The following values are all machine-learning estimates of the named functional's results, rather than calculations or measurements. Some random noise has been added.

Evaluating the segregation energy (final minus initial energy as the dopant leaves the semiconductor interior for the best interface site) for the Au interstitial placed at the ScPt3-on-Si(111) interface (remark: an idealized interface) with ML-r2SCAN gives -2.17 eV.
Modelling the complex formed when an extra O atom between lattice sites joins the MgV cluster in Si (Fd-3m) with ML-HSE06, one finds that the trapping energy (energy released when the neutral cluster binds one more neutral interstitial) is 2.4 eV.
Next is a defect pair in ZnTe (F-43m) with one Sr atom in place of a host Zn atom next to the Mn interstitial, where ML-HSE06 puts the binding energy (energy released when two neutral defects form a neutral pair) at 0.7 eV.
The bulk-to-interface transfer energy (dopant energy at the best interface site minus that in the semiconductor) obtained with ML-r2SCAN for the In_Si substitutional defect where TiN meets Si(111) (remark: an idealized interface) is about -1.76 eV.
Checked the ML-r2SCAN segregation energy per dopant atom for an interface between ErSi (CrB type) and Si(110) containing the S interstitial (remark: an idealized interface) and got -2.92 eV.
